Estimated by a model fitted to DFT

1. anatase (TiO2), Al at a site normally held by Ti in the first coordination shell of the Hf-on-Ti substitution: surrogate HSE06 (remark: shallow levels aren't counted) distance of the +1/0 level below the conduction band 2.95 eV